| Compound | Space group | Method | Shear modulus of elasticity [GPa] |
|---|---|---|---|
| C₁₀H₂₄GaN₃ | P1̄, No. 2 | ML-r2SCAN+rVV10 | 5.0 |